Surrogate-model predictions (not calculations):

According to ML-r2SCAN, NbCoTh14Cu14H16 (space group P4) has a lead of parallel spins over the best other order of -1 meV per magnetic atom.
According to ML-r2SCAN+U, Zn11Ni9Fe2O22(OH)2 (space group C2/m) has a lead of parallel spins over the best other order of -42 meV per magnetic atom.
According to ML-r2SCAN, Ta7Fe6Ge8 (space group P6/m) has a lead of parallel spins over the best other order of -48 meV per magnetic atom.
According to ML-r2SCAN, ZnGa3Co42Ge2 (space group I212121) has a lead of parallel spins over the best other order of 81 meV per magnetic atom.
At the ML-r2SCAN level, Pb16Zr12Hf3RuO48 (space group P1) shows a lead of parallel spins over the best other order of 0 meV per magnetic atom.
According to ML-r2SCAN, Pr₂Ti₁₃V₂Fe₉ (space group Cm) (remark: 4f moments left out) has a lead of parallel spins over the best other order of -5 meV per magnetic atom.
According to ML-r2SCAN, Gd₂LuMg₂Si₃O₁₁N (space group I4̄) has a lead of parallel spins over the best other order of 0 meV per magnetic atom.
At the ML-HSE06 level, NiFe8Ga7C8O48 (space group C2) shows a lead of parallel spins over the best other order of -25 meV per magnetic atom.